* CaAu<sub>2</sub>Mn<sub>3</sub> (space group P6/mmm): ML-r²SCAN Poisson's ratio (μ) 0.29
* SrAlIn<sub>6</sub>Ge<sub>5</sub> (space group P3m1): ML-r²SCAN Poisson's ratio (μ) 0.30
* HgAl<sub>2</sub>Ge<sub>2</sub>O<sub>8</sub> (space group P-3): ML-r²SCAN Poisson's ratio (μ) 0.36
* SrMgAgSn2 (space group C2/m): ML-r²SCAN Poisson's ratio (μ) 0.27
* HfTa<sub>4</sub>C<sub>3</sub> (space group R-3m): ML-r²SCAN Poisson's ratio (μ) 0.24
* Ac5P4Te (space group P-1): ML-r2SCAN+rVV10 Poisson's ratio (μ) 0.25
* Li(NH<sub>3</sub>)Br (space group Cmc2<sub>1</sub>): ML-r2SCAN+rVV10 Poisson's ratio (μ) 0.30
* Ba6HfS8 (space group Fm-3m): ML-r²SCAN Poisson's ratio (μ) 0.26